| crystal | method | remark | unrelaxed interfacial separation energy per unit area [J m-2] |
|---|---|---|---|
| a-SiO$_2$–Ru$_3$Hf interface | ML-r²SCAN | a learned potential made the glass | 1.58 |